A fitted model's guesses:

According to ML-r²SCAN, Ac₃Al₅SnO₁₄ (P321) has a static dielectric constant κ of 13.9. At the ML-r²SCAN level, melt-quenched amorphous Si₂₃.₃Al₁₀.₄Sr₂.₁O₆₄.₂ (remark: a learned potential made the glass) shows an estimated band gap including tail states of 4.63 eV.